Rough figures, taken from calculations and perturbed at random

With approximate HSE06, we obtain for the Zr_Sc-Zr_Sc pair in cubic Sc2O3 a pair binding energy (Zr_Sc(-1) + Zr_Sc(0) → Zr_Sc–Zr_Sc(-1)) of 0.03 eV.
With approximate HSE06, we obtain for Al on Zn's site next to Cl on S's site in cubic ZnS (remark: the host may rearrange around Al_Zn–Cl_S(0)) an association energy for Al_Zn(+1) + Cl_S(+1) + 2 e⁻ → Al_Zn–Cl_S(0) of 0.64 eV.
Calculations on a Sb_Sn substitution beside a Nb_Sn substitution in rutile SnO2 with approximate HSE06 yield a complex binding energy, Nb_Sn(+1) + Sb_Sn(+1) + e⁻ → Nb_Sn–Sb_Sn(+1) of -0.5 eV.
With approximate HSE06, we obtain for Pd(i)(0) in LaAlO3 (rhombohedral) a rate-limiting migration barrier (in all three dimensions) of 0.87 eV.
With approximate HSE06, we obtain for interstitial C beside As in place of one Si atom in 4H-SiC (P63mc) a 0/-1 thermodynamic level below the CBM of 0.81 eV.
With approximate HSE06, we obtain for substitutional N on the O site immediately neighbouring the Al_Zn substitutional defect in InGaZnO4 (P2/m) (an ordered alloy) a binding energy for Al_Zn(+1) + N_O(-1) → Al_Zn–N_O(0) of 0.99 eV.
With approximate HSE06, we obtain for the F_O-V_O complex in HfSiO4 (I41/amd) a +3/+1 thermodynamic level (from VBM) of 3.28 eV.
With approximate HSE06, we obtain for interstitial Cu paired with a single S atom replacing O at nearest-neighbour distance in α-quartz SiO2 (P3221) (remark: S_O–Cu_i(+2) is lower with its parts further apart) a E(+2/+1) − E_VBM of 1.22 eV.
Calculations on a nearest-neighbor pair of Li on the Al site and a C atom occupying a N site in wurtzite AlN (P63mc) with approximate HSE06 (remark: C_N–Li_Al can rearrange into a lower defect) yield a binding energy of the complex formed via C_N(0) + Li_Al(-1) → C_N–Li_Al(-1) of 1.32 eV.
Calculations on S hopping via vacancies in BeO (P63mc) (wurtzite, on O's site, paired with a vacancy of O, charge +2) with approximate r2SCAN yield an activation energy for migration (within the (0 0 1) plane) of 2.91 eV.
With approximate HSE06, we obtain for a C_O substitution paired with Sr on the Hf site in monoclinic HfO2 (P21/c) a transition level above valence band (-1/-2) of 3.94 eV.
Calculations on C on O's site next to Sc on Hf's site in Hf0.5Zr0.5O2 in hafnia's polar orthorhombic form, with Hf and Zr in alternate (001) planes with approximate HSE06 yield a pair binding energy at total charge +2 of 0.81 eV.